# A fitted model's guesses for known or invented materials (not calculations)

Crystal, Functional, Remark, Young's modulus (Y) [GPa]
"amorphous zirconium-tantalum-nickel (61 at.% Zr, 34 at.% Ta and 5 at.% Ni)", ML-DFT-r2SCAN, a learned potential made the glass; the modulus is about 15% above a fully relaxed glass's, 77